# Approximate values from a learned model for materials that may not exist (not first-principles results)

| Crystal | Space group | Case | Method | Remark | ε(0/1-) − E_v [eV] |
|---|---|---|---|---|---|
| Ga2HgS2 | Pbca, orthorhombic | vacancy on the S sublattice (V_S) | ML-r2SCAN with HSE06 band edges | further charges may be stable | 1.37 |